Predictions of a model fitted to DFT.

* orthorhombic Zn2AsP (011) (space group P212121, #19): ML-r²SCAN surface energy per unit area 0.61 J/m2
* tetragonal double perovskite strontium zinc tungstate: ML-r²SCAN low-frequency dielectric constant 27.9